All results below come from a machine-learned surrogate that estimates what the named method would give; none is a calculation or measurement. Some random noise has been added.

If you need the impurity-modified work of separation for the W(110)/ScB2(10-11) stack with an amount of C equivalent to 0.83 ML between the layers (remark: not checked against measurements), surrogate r2SCAN gives about 4.2 J m-2.
The value we adopt for the surrogate HSE06 total vacancy-dopant binding energy of the AsSeV complex in diamond cubic Si (Fd-3m) (remark: all defects neutral) is about 4.6 eV.
Modelling Br on Si's site next to Sn on Si's site in diamond cubic Si (Fd-3m) with surrogate HSE06, one finds that the binding energy (positive if they attract) (between neutral defects) is about 0.7 eV.
The surrogate r2SCAN functional places the dopant segregation energy for N on the Si sublattice at the interface between Zr2Ag (relaxed from COD 1509570) and Si(001) (remark: an idealized interface) at -2.5 eV.
Question: For the complex formed by a sodium interstitial and phosphorus-site oxygen (Na(i)–O(P)) in ZB indium phosphide, what is the Eb (> 0 is attractive) for neutral defects in surrogate HSE06? Answer: 0.47 eV.
Q: What is the surrogate HSE06 neutral-interstitial binding energy for the Sb3V cluster in diamond-cubic Ge with an interstitial B atom attached? A: 3.6 eV.
In the surrogate HSE06 description of nitrogen at an interstitial site paired with a barium-on-germanium substitution in zinc-blende Si₀.₅Ge₀.₅ (an ordered alloy), the Eb (neutral defects, energy cost of separating the pair) is about 2.4 eV.
With the surrogate HSE06 functional, the incremental interstitial binding energy for interstitial Cl added to a cluster of four Te substituted next to a vacancy in diamond cubic Si (Fd-3m, cubic) (remark: all defects neutral) works out to 0.6 eV.
Density functional theory with surrogate HSE06 puts the pair binding energy (positive means attraction) for neutral pair from neutral constituents for Si on Se's site next to interstitial Pd in 2H-WSe2 (P63/mmc) at 2.24 eV.
Surrogate r2SCAN | interstitial S at the interface between Er5Si3 and Si(001) (remark: an idealized interface) | segregation energy (negative when the best interface site is more stable than a site inside the semiconductor) | -6.2 eV
For the relaxed work of adhesion of the Pb(111)-on-baddeleyite-structured ZrO2(-111) interface carrying S impurities at 7.5e14 cm⁻² (remark: this method failed a lab check: a work of adhesion's change between two substrates), surrogate r2SCAN+rVV10 yields about 0.62 J m-2.
The binding energy (positive if they attract) (between neutral defects) obtained with surrogate HSE06 for the H-P pair (H_i–P_Si) in sinoite (disilicon dinitride oxide) is about 2.12 eV.
For a system consisting of Rh(111) on corundum-structured In2O3(0001) with 3.8 O atoms per square nanometre between them (remark: not checked against measurements), the surrogate r2SCAN relaxed work of adhesion is 0.5 J m-2.
